- Zr4CrZn3 (P4/mmm): ML-r²SCAN crystal density 6.9 g/cc
- MgBeN (Ibam): ML-r²SCAN crystal density 2.4 g/cc